This document contains no calculations or measurements, only machine-learned estimates of what each named method would give. Some random noise has been added.

For the segregation energy (best interface site versus semiconductor bulk, negative values favour pile-up) for interstitial Cr at the boundary between Ge(111) and a film of Hf5Si3 (remark: an idealized interface), the estimated r2SCAN value is -2.6 eV.
For a single Zn interstitial at the buried interface of V5Si3 (relaxed from COD 1539602)-covered SiGe(110) (remark: an idealized interface), the energy of segregation (dopant at the optimal interface site minus dopant in the semiconductor) at the estimated r2SCAN level of theory is -2.3 eV.
In this work, the segregation energy (final minus initial energy as the dopant leaves the semiconductor interior for the best interface site) for a single Pd interstitial located at the Ge(001)/Lu5Si3 boundary (remark: an idealized interface) at the estimated r2SCAN level is about -2.3 eV.
Question: For the RhSi (FeSi type)/Si(110) heterointerface hosting one Zn atom in place of a host Si atom (remark: an idealized interface), what is the segregation energy (energy change on moving the dopant from inside the semiconductor to its most stable interface site) in estimated r2SCAN? Answer: -1.90 eV.
Note that the estimated r2SCAN interfacial segregation energy (energy at the preferred interface site, taking the semiconductor interior as zero) for interstitial Sc placed at the Ni5Ga3-on-Si(111) interface (remark: an idealized interface) is -2.9 eV.
For the solute segregation energy (energy with the dopant at its preferred interface site less that with it in the semiconductor) of an interstitial Zr atom at the buried interface of Cu-covered Si(001) (remark: an idealized interface), estimated r2SCAN yields -1.8 eV.
Note that the estimated r2SCAN segregation energy per atom (most stable interface position minus a position inside the semiconductor) for an interstitial C atom at the junction of FeCo2Si and Si(110) (remark: an idealized interface) is -1.8 eV.
